Surrogate-model predictions

1. α-Al2O3, Be-on-Al substitution in the first coordination shell of an extra O atom between lattice sites: surrogate HSE06 (remark: shallow levels aren't counted) 0/-1 charge-state transition energy above the VBM 2.12 eV
2. SiGe, ordered as zinc blende (the real alloy is random), nitrogen interstitial beside a gallium atom occupying a silicon site: surrogate HSE06 (remark: shallow levels aren't counted) ε(0/-1) − E_V 0.62 eV
3. 3C-GaP, complex of Be on the Ga sublattice and one Cl atom in place of a host P atom at nearest-neighbour separation: ML-predicted HSE06 neutral-state association energy 2.46 eV
4. diamond cubic silicon (Fd-3m, cubic), Bi on a lattice site next to the vanadium interstitial: surrogate DFT-HSE06 Eb for Bi(Si) (q = +1) + vanadium(i) (q = +1) → (Bi(Si)-vanadium(i)) (q = +2) (positive = bound) -0.15 eV